Task: estimate the ML-DFT-r2SCAN result for the (001) face of Y2PtSn [P21/m].
Answer: electron work function 2.70 eV